a-Al–Zr–O–N (35.8 at.% Al, 7.9 at.% Zr, 29.8 at.% O and 26.5 at.% N) | ML-r²SCAN (remark: a learned potential made the glass) | static dielectric constant ε<sub>0</sub> 12.6
a-Te<sub>17.1</sub>Ta<sub>14</sub>O<sub>69</sub> | ML-r²SCAN (remark: a learned potential made the glass) | static dielectric constant ε<sub>0</sub> 21.6
a-SiCOH (atomic ratio Si:C:O:H = 62:23:7:8, density 1.880 g/cm³) | ML-r²SCAN (remark: a learned potential made the glass) | static dielectric constant ε<sub>0</sub> 10.9
a-Zr–Hf–O–N (22.3 at.% Zr, 14.9 at.% Hf, 39.6 at.% O and 23.2 at.% N) | ML-r²SCAN (remark: a learned potential made the glass) | static dielectric constant ε<sub>0</sub> 26.7